# Surrogate-model predictions (not first-principles results)

* In₁₂Cu₇Pd₂ [#174]: ML-r2SCAN meta-GGA volume-normalised absorption cross-section of a small spherical particle in water over 400–700 nm 9.8 μm²/μm³
* MgSc2S4 [Cmcm], at 300 K: ML-r2SCAN+rVV10 thermal-conductivity-weighted median phonon group velocity 3.12 km s⁻¹
* Pd₈Sb₂As [#12]: ML-r2SCAN meta-GGA spectral reflectance R(λ) at 633 nm 55.4 %
* Sr2RhSnO6 [P21/c], (10-1) surface: ML-r2SCAN meta-GGA occupied surface-state level above the bulk VBM 0.128 eV